Compound & Method & Specific interface energy γ$_{i}$ [J m⁻²] \\
\hline
MgAu/β-Ga$_{2}$O$_{3}$ ($\bar{2}$01) stack & ML-r2SCAN & -2.09 \\
Au2Bi on 4H-SiC(0001) & ML-r2SCAN & 1.25 \\
ScIr$_{2}$/ZnSe (110) stack & ML-r2SCAN & 0.23 \\
V$_{3}$Rh/InGaAs$_{2}$ (001) stack & ML-r2SCAN & 0.87 \\
HfB$_{2}$/ZnSe (110) stack & ML-r2SCAN & 1.35 \\
IrSn on 3C-SiC(001) & ML-r2SCAN & 1.20 \\
AuSn/InAs (110) stack & ML-r2SCAN & 0.55 \\
CoGa on GaN(0001) & ML-r2SCAN & 1.36 \\
PdTe$_{2}$/4H-SiC (000$\bar{1}$) stack & ML-r2SCAN & 1.19 \\
Co/GaN (000$\bar{1}$) stack & ML-r2SCAN & 2.75 \\
CuAl$_{2}$/BAs (001) stack & ML-r2SCAN & 0.99 \\
La$_{3}$In/AlGaAs$_{2}$ (110) stack & ML-r2SCAN & -1.90 \\
Ta$_{2}$Co/AlGaAs$_{2}$ (001) stack & ML-r2SCAN & 0.94 \\
Zr$_{3}$In/diamond (111) stack & ML-r2SCAN & 2.16 \\
LaPd$_{3}$/GaN (0001) stack & ML-r2SCAN & 1.18 \\
CuGa$_{2}$/diamond (111) stack & ML-r2SCAN & 3.14 \\
TiRu on β-Ga2O3(100) & ML-r2SCAN & -1.35 \\
Pd$_{2}$As/6H-SiC (0001) stack & ML-r2SCAN & 1.04 \\
La$_{3}$Sn$_{7}$/GaP (110) stack & ML-r2SCAN & 0.30 \\
NbGa$_{3}$/Si (100) stack, with interfacial As & ML-r2SCAN & 1.05 \\
Sc$_{3}$FeC$_{4}$/Si (100) stack, with interfacial Ge & ML-r2SCAN & 0.39 \\
LaTe/GaN (0001) stack & ML-r2SCAN & 1.24 \\
Co/4H-SiC (000$\bar{1}$) stack & ML-r2SCAN & 2.48 \\
MoN/diamond (110) stack & ML-r2SCAN & 1.45 \\